Approximate values: calculated results with some random noise added.

The approximate r²SCAN functional places the energy relative to the main interface site (as an interstitial, in the interior of GaP) for F (interstitial) at the boundary between the GaP layer and the underlying Si(001) (sheet concentration of 1.69×10¹⁴ atoms/cm²) at 0.54 eV.
Within the approximate r²SCAN approximation, the energy relative to the main interface site (in place of Ge, in the second atomic layer of Ge) for In substituting for Ge or Si at the Ge/Si(111) heterointerface (sheet concentration of 1.95×10¹⁴ atoms/cm²) takes the value about 0.00 eV.
Approximate HSE puts the energy relative to the main interface site (in place of Ga, in the second atomic layer of GaAs) for Mn substituting for Al or Ga at the AlAs/GaAs(001) interface (sheet concentration of 1.56×10¹⁴ atoms/cm²) at 0.00 eV.
We report the approximate HSE energy relative to the main interface site (in place of Al, in the second atomic layer of Al0.25Ga0.75As) for B substituting for Al or Ga at the Al$_{0.25}$Ga$_{0.75}$As/GaAs(001) interface (sheet concentration of 1.56×10¹⁴ atoms/cm²) as 0.00 eV.
For the energy relative to the main interface site (as an interstitial, in the interface) of H as an interstitial at the interface of GaP on Si(001) (1.69×10¹⁴ per cm²), approximate r²SCAN yields -0.07 eV.
Note that the approximate r²SCAN energy relative to the main interface site (as an interstitial, in the interface) for Br (interstitial) at the boundary between the GaP layer and the underlying Si(001) (sheet concentration of 1.69×10¹⁴ atoms/cm²) is about -0.01 eV.
For Sn substituting for Ge at the interface between GaAs and the Ge(001) substrate (sheet concentration of 1.55×10¹⁴ atoms/cm²), the approximate HSE energy relative to the main interface site (in place of Ge, in the interior of Ge) is 0.2 eV.
With the approximate HSE functional, the energy relative to the main interface site (in place of P, in the interior of In0.5Ga0.5P) for substitutional Bi on the P site at the In$_{0.5}$Al$_{0.5}$P/In$_{0.5}$Ga$_{0.5}$P(001) interface (sheet concentration of 1.55×10¹⁴ atoms/cm²) works out to about 0.04 eV.
In the approximate r²SCAN description of Ga substituting for Ge or Si at the Ge/Si(111) heterointerface (sheet concentration of 1.95×10¹⁴ atoms/cm²), the energy relative to the main interface site (in place of Ge, in the first atomic layer of Ge) is 0.0 eV.
Within the approximate r²SCAN approximation, the energy relative to the main interface site (as an interstitial, in the interface) for interstitial Cu at the Ge/Si(110) interface (sheet concentration of 1.59×10¹⁴ atoms/cm²) (remark: another sort of site lies lower) takes the value about 0.03 eV.
